Calculated results with some random noise added

tetragonal tin monoxide, Ga_Sn–Y_Sn complex by approximate HSE -> association energy for Ga_Sn^+ + Y_Sn^+ -> (Ga_Sn-Y_Sn)^2+ (positive = bound) 1.02 eV
yttrium oxyfluoride (R-3m), diffusion of interstitial palladium, rhombohedral, q=+2 by approximate HSE (remark: In r2SCAN the search met a form with two or more host atoms on other elements' sites, 2.6 eV under the path's top; The r2SCAN search in 96 sites also met a path whose top is at only about 2.2 eV) -> energy barrier for migration within the (0 0 1) plane 2.6 eV